These calculated values have been blurred a little, so none is exact

Within approximate HSE06 hybrid DFT, a N–Sc defect pair (NO–ScHf) in ordered Hf0.5Zr0.5O2 [Pc, no. 7] (alloy with ordered site occupancy) is found to have an Eb (isolated defects minus complex) for (N_O–Sc_Hf)^3+ formed from N_O^4+ + Sc_Hf^- of 1.63 eV.
Within approximate HSE06 hybrid DFT, an As–S defect pair (AsC–SC) in diamond (carbon) (remark: As_C–S_C(+1) has rearranged away from the named sites; the host may rearrange around As_C–S_C(+1)) is found to have an Eb (isolated defects minus complex) for (As_C–S_C)^+ formed from As_C^+ + S_C^0 of 0.63 eV.
Within approximate HSE06 hybrid DFT, an Al–vacancy defect pair (AlGe–VO) in quartz-type germanium(IV) oxide is found to have an acceptor level (-/0) above Ev of 3.51 eV.
C on N's site next to O on N's site in β-Si3N4 [P63/m] was studied in approximate HSE06 hybrid DFT (remark: the host may rearrange around O_N(0)), where its Eb (isolated defects minus complex) for neutral pair from neutral constituents equals 2.39 eV.
A vacancy–H defect pair (V_In–H_i) in indium gallium zinc oxide [P2/m, no. 10] (alloy with ordered site occupancy) was studied in approximate HSE06 hybrid DFT (remark: the host may rearrange around v_In–H_i(+1)), where its transition level (-/+) above Ev equals 0.77 eV.
Within approximate HSE06 hybrid DFT, an Y–vacancy defect pair (YAl–VO) in sapphire (aluminum(III) oxide) is found to have an Eb (isolated defects minus complex) for EF at the CBM of 1.83 eV.
Within approximate HSE06 hybrid DFT, a Hf–H defect pair (Hf_Al–H_i) in w-aluminium nitride is found to have an Eb (isolated defects minus complex) for neutral pair from neutral constituents of 4.15 eV.
As on Si's site next to Te on Si's site in diamond cubic Si [Fd-3m] was studied in approximate HSE06 hybrid DFT, where its Eb (isolated defects minus complex) for (As_Si–Te_Si)^+ formed from As_Si^+ + Te_Si^0 equals 0.65 eV.